Machine-learning estimates, not calculations

surrogate HSE06 run on m-HfO2, P in place of one O atom paired with Sn on the Hf site finished: binding energy with pair and constituents neutral = 0.69 eV
surrogate HSE06 run on wurtzite GaN (P63mc), interstitial F directly beside As substituting for N finished: binding energy of the pair in charge state -1 = 0.16 eV
surrogate HSE06 run on 4H-SiC, nearest-neighbour pair of F occupying one Si site and the Au_Si substitutional defect finished: binding energy of the +1 complex = 1.82 eV